Estimated by a model fitted to DFT

estimated r2SCAN+rVV10 run on W5Si3(100) on ThNi2(0001) finished: ideal work of separation (W_sep) = 4.4 J m-2
estimated r2SCAN+rVV10 run on Sr(111)/trigonal boria-structured B2O3(01−11) stack (remark: this method failed a lab check: a work of adhesion's change between two substrates) finished: separation work = 0.5 J m-2
estimated r2SCAN+rVV10 run on ZrSiSe(001) on V3Sb(110) finished: ideal work of separation (W_sep) = 2.2 J m-2
estimated r2SCAN+rVV10 run on BaTe(100) on Ba3GeO(010) finished: ideal work of separation (W_sep) = 0.6 J m-2
estimated r2SCAN+rVV10 run on CsPbF3(110) on AlTaO4(010) finished: ideal work of separation (W_sep) = 1.1 J m-2
estimated r2SCAN+rVV10 run on TiIr3(110) on Ir3Si(110) finished: ideal work of separation (W_sep) = 5.3 J m-2
estimated r2SCAN+rVV10 run on BaAu2P4(001) on MgF2(100) finished: ideal work of separation (W_sep) = 0.3 J m-2
estimated r2SCAN+rVV10 run on Pbcn FeAl3Si2(001) on Fm-3m TiC(100) finished: ideal work of separation (W_sep) = 3.1 J m-2
estimated r2SCAN+rVV10 run on CoGe2(201) on Rb2Se(110) (remark: this method failed a lab check: work of separation) finished: ideal work of separation (W_sep) = 0.6 J m-2
estimated r2SCAN+rVV10 run on HfRu(100) on Bi2S3(100) (remark: this method failed a lab check: work of separation) finished: ideal work of separation (W_sep) = 2.9 J m-2
estimated r2SCAN+rVV10 run on Mg2PN3(100) on ZnAs(001) finished: ideal work of separation (W_sep) = 0.9 J m-2
estimated r2SCAN+rVV10 run on VNi3(001) on NiSi3P4(100) (remark: this method failed a lab check: work of separation) finished: ideal work of separation (W_sep) = 3.9 J m-2